Estimates, from a fitted model

For each compound: ML-estimated phonon thermal conductivity [W/(m K)]; ML-estimated enthalpy of formation from the elements [eV/atom]; ML-estimated bulk modulus [GPa]
Cu0.01Bi2Se0.05S2.95 is 0.88, -0.31, 37.0
Nb2VZn is 13.6, -0.06, 155
BaCoBi is 1.92, -0.46, 39.7
SrCu2Te2 is 1.03, -0.8, 48.7
GeTbSe3 is 1.57, -1.2, 49.0
Cd3NiMoP4 is 3.79, -0.29, 88
RbDyCdTe3 is 0.82, -1.2, 21.1
Ho2SSe2 is 3.85, -2.2, 67
CrGe0.92Si0.08Te3 is 1.97, -0.28, 34.4
LuGaCu2 is 3.08, -0.43, 105
PbS0.59Se0.41 is 1.34, -0.50, 53
CuSSi is 3.12, -0.34, 76
Ge0.9494Sn0.0606Te is 1.53, -0.21, 35.7
Ce3AlBr3 is 2.22, -1.5, 39.3
Sr2CdSb2 is 0.95, -0.9, 37.4
ZnAg2GeTe4 is 0.85, -0.21, 42.5